Machine-learning estimates for real and hypothetical materials (not first-principles results).

When the KTbS$_{2}$(10$\bar{1}$1) [R$\bar{3}$m]/HfS$_{2}$(0001) [P$\bar{3}$m1] heterointerface is calculated with ML-r2SCAN+rVV10 with HSE06 band edges (remark: 4f levels left out), the valence offset (film less substrate) is 0.91 eV.

When the CsPbCl$_{3}$(100) [Pm$\bar{3}$m]/Ba$_{2}$CaWO$_{6}$(110) [I4/m] heterointerface is calculated with ML-r2SCAN+rVV10 with HSE06 band edges, the valence offset (film less substrate) is 2.66 eV.

When F-43m ZnS(100) on Cmc21 Si2N2O(110) is calculated with ML-r2SCAN+rVV10 with HSE06 band edges, the valence offset (film less substrate) is 0.59 eV.

We ran ML-r2SCAN+rVV10 with HSE06 band edges on the CuSbS$_{2}$(001) [Pnma]/YNiBi(110) [F$\bar{4}$3m] heterointerface, lattice match 2 and found that its valence offset (film less substrate) is -0.98 eV.

We ran ML-r2SCAN+rVV10 with HSE06 band edges on the Ba$_{2}$NF(10$\bar{1}$4) [R$\bar{3}$m]/BaAl$_{2}$O$_{4}$(0001) [P6$_{3}$22] heterointerface, lattice match 2 and found that its valence offset (film less substrate) is 3.32 eV.

When the RbHoO$_{2}$(10$\bar{1}$4) [R$\bar{3}$m]/PbTiO$_{3}$(100) [Pm$\bar{3}$m] heterointerface is calculated with ML-r2SCAN+rVV10 with HSE06 band edges (remark: 4f levels left out), the valence offset (film less substrate) is -0.84 eV.

We ran ML-r2SCAN+rVV10 with HSE06 band edges on the Xe(110) [Fm$\bar{3}$m]/BaZrO$_{3}$(110) [Pm$\bar{3}$m] heterointerface and found that its valence offset (film less substrate) is -1.39 eV.

We ran ML-r2SCAN+rVV10 with HSE06 band edges on the KI(100) [Fm$\bar{3}$m]/BaSnO$_{3}$(110) [Pm$\bar{3}$m] heterointerface and found that its valence offset (film less substrate) is 1.06 eV.

When the Si$_{3}$Ge(112) [P$\bar{4}$m2] [diamond structure (110)]/ScVO$_{4}$(101) [I4$_{1}$/amd] heterointerface is calculated with ML-r2SCAN+rVV10 with HSE06 band edges, the valence offset (film less substrate) is 3.41 eV.

When the CsS(010) [Immm]/Cr$_{2}$O$_{3}$(0001) [R$\bar{3}$c] heterointerface is calculated with ML-r2SCAN+rVV10 with HSE06 band edges, the valence offset (film less substrate) is 1.81 eV.

We ran ML-r2SCAN+rVV10 with HSE06 band edges on the PrOBr(001) [P4/nmm]/Ba$_{2}$NF(0001) [R$\bar{3}$m] heterointerface (remark: 4f levels left out) and found that its valence offset (film less substrate) is -4.03 eV.

We ran ML-r2SCAN+rVV10 with HSE06 band edges on the BaTe(100) [Fm$\bar{3}$m]/RuP$_{2}$(101) [Pnnm] heterointerface and found that its valence offset (film less substrate) is -0.59 eV.

When the MoS$_{2}$(0001) [R3m]/MgTe$_{2}$(110) [Pa$\bar{3}$] heterointerface is calculated with ML-r2SCAN+rVV10 with HSE06 band edges, the valence offset (film less substrate) is -0.32 eV.

We ran ML-r2SCAN+rVV10 with HSE06 band edges on the InGaAs$_{2}$(112) [P$\bar{4}$m2] [zincblende (110)]/RuSb$_{2}$(110) [Pnnm] heterointerface and found that its valence offset (film less substrate) is 0.24 eV.

When the Bi$_{2}$Te$_{2}$Se(0001) [R$\bar{3}$m]/AlInN$_{2}$(010) [Pmc2$_{1}$] [wurtzite (10-10)] heterointerface, lattice match 2 is calculated with ML-r2SCAN+rVV10 with HSE06 band edges, the valence offset (film less substrate) is 0.46 eV.

We ran ML-r2SCAN+rVV10 with HSE06 band edges on the TeO$_{2}$(101) [P4$_{1}$2$_{1}$2]/CaMg$_{2}$As$_{2}$(10$\bar{1}$1) [P$\bar{3}$m1] heterointerface and found that its valence offset (film less substrate) is -2.72 eV.

We ran ML-r2SCAN+rVV10 with HSE06 band edges on the CuAlTe$_{2}$(001) [I$\bar{4}$2d]/Zn$_{3}$Mo$_{2}$O$_{9}$(001) [P2$_{1}$/m] heterointerface and found that its valence offset (film less substrate) is 2.13 eV.

When the WO$_{3}$(001) [P4/nmm]/NbBO$_{4}$(110) [I4$_{1}$/amd] heterointerface is calculated with ML-r2SCAN+rVV10 with HSE06 band edges, the valence offset (film less substrate) is -0.30 eV.

When the Ta$_{3}$N$_{5}$(110) [Cmcm]/CaMnO$_{3}$(010) [Pnma] heterointerface is calculated with ML-r2SCAN+rVV10 with HSE06 band edges, the valence offset (film less substrate) is 1.24 eV.

When Pnma SrCaSn(100) on P2/c Lu2WO6(101) is calculated with ML-r2SCAN+rVV10 with HSE06 band edges, the valence offset (film less substrate) is 4.42 eV.

We ran ML-r2SCAN+rVV10 with HSE06 band edges on R-3 ZnPdF6(01-12) on Pnma Ca3SiO(001) and found that its valence offset (film less substrate) is -3.11 eV.

When the CuGaS$_{2}$(110) [I$\bar{4}$2d]/MgS(100) [Fm$\bar{3}$m] heterointerface is calculated with ML-r2SCAN+rVV10 with HSE06 band edges, the valence offset (film less substrate) is 1.34 eV.

We ran ML-r2SCAN+rVV10 with HSE06 band edges on the NaCl(100) [Fm$\bar{3}$m]/MoSe$_{2}$(0001) [P6$_{3}$/mmc] heterointerface and found that its valence offset (film less substrate) is -2.28 eV.

When the Sr$_{2}$Ta$_{2}$O$_{7}$(010) [Cmcm]/Bi$_{2}$In$_{4}$S$_{9}$(001) [P2$_{1}$/m] heterointerface is calculated with ML-r2SCAN+rVV10 with HSE06 band edges, the valence offset (film less substrate) is -1.91 eV.